A fitted model's guesses for possibly hypothetical materials

We ran ML-r²SCAN+rVV10 on Sc(0001) on TiSi2(001) (C54 structure) (remark: this method failed a lab check) and found that its ideal work of separation is 3.49 J/m^2.
When Sb (0001) on top of YVO4 (110) is calculated with ML-r²SCAN+rVV10 (remark: this method failed a lab check), the ideal work of separation is 0.26 J/m^2.
We ran ML-r²SCAN+rVV10 on Ag (001) on top of LiTaO3 (10−10) (remark: this method failed a lab check) and found that its ideal work of separation is 0.64 J/m^2.
When Cu (001) on top of NaTaO3 (120) is calculated with ML-r²SCAN+rVV10 (remark: this method failed a lab check), the ideal work of separation is 0.77 J/m^2.
We ran ML-r²SCAN+rVV10 on Be(0001) on NaTaO3(010) (orthorhombic perovskite structure) (remark: this method failed a lab check) and found that its ideal work of separation is 0.59 J/m^2.
We ran ML-r²SCAN+rVV10 on Tl (0001) on top of Li-ended LiAlO2 (101) (remark: this method failed a lab check) and found that its ideal work of separation is 0.39 J/m^2.
When Al3Sc (111) on top of B-ended W2B (001) is calculated with ML-r²SCAN+rVV10 (remark: this method failed a lab check), the ideal work of separation is 3.27 J/m^2.
We ran ML-r²SCAN+rVV10 on W (110) on top of zinc blende-type SiC (110) (remark: this method failed a lab check) and found that its ideal work of separation is 4.24 J/m^2.
We ran ML-r²SCAN+rVV10 on Cu3Au (111) on top of Mo2B (101) (remark: this method failed a lab check) and found that its ideal work of separation is 3.58 J/m^2.
When Ni (111) on top of TiC (110) is calculated with ML-r²SCAN+rVV10 (remark: this method failed a lab check), the ideal work of separation is 4.81 J/m^2.
We ran ML-r²SCAN+rVV10 on TiAl (101) on top of β-gallia-type Ga2O3 (100) (remark: this method failed a lab check) and found that its ideal work of separation is 1.30 J/m^2.
When Pt3Sn (111) on top of Sr-ended SrZrO3 (101) is calculated with ML-r²SCAN+rVV10 (remark: this method failed a lab check), the ideal work of separation is 1.20 J/m^2.
We ran ML-r²SCAN+rVV10 on Al (001) on top of CeO2 (111) (remark: this method failed a lab check) and found that its ideal work of separation is 1.83 J/m^2.
When Cr (110) on top of ReO3 (110) is calculated with ML-r²SCAN+rVV10 (remark: this method failed a lab check), the ideal work of separation is 3.03 J/m^2.
We ran ML-r²SCAN+rVV10 on Zn (0001) on top of BaF2 (111) (remark: this method failed a lab check) and found that its ideal work of separation is 0.39 J/m^2.
When TiN (001) on top of Cu2O (111) is calculated with ML-r²SCAN+rVV10 (remark: this method failed a lab check), the ideal work of separation is 1.83 J/m^2.
When CuAu (101) on top of La-ended La2SiO5 (010) is calculated with ML-r²SCAN+rVV10 (remark: this method failed a lab check), the ideal work of separation is 0.84 J/m^2.
When Co (0001) on top of MoN (10−11) is calculated with ML-r²SCAN+rVV10 (remark: this method failed a lab check), the ideal work of separation is 3.59 J/m^2.
When Pd (001) on top of polar orthorhombic hafnia-type HfO2 (110) is calculated with ML-r²SCAN+rVV10 (remark: this method failed a lab check), the ideal work of separation is 1.71 J/m^2.
When AgMg (110) on top of MgGa2O4 (001) is calculated with ML-r²SCAN+rVV10 (remark: this method failed a lab check), the ideal work of separation is 0.95 J/m^2.
We ran ML-r²SCAN+rVV10 on Sb(0001) on YF3(010) (β-YF3 structure) (remark: this method failed a lab check) and found that its ideal work of separation is 0.21 J/m^2.
When Sr (111) on top of ZnGa2O4 (001) is calculated with ML-r²SCAN+rVV10 (remark: this method failed a lab check), the ideal work of separation is 1.89 J/m^2.
We ran ML-r²SCAN+rVV10 on In (101) on top of KCl (001) (remark: this method failed a lab check) and found that its ideal work of separation is 0.25 J/m^2.
We ran ML-r²SCAN+rVV10 on Os (0001) on top of corundum-type Ga2O3 (01−12) (remark: this method failed a lab check) and found that its ideal work of separation is 1.99 J/m^2.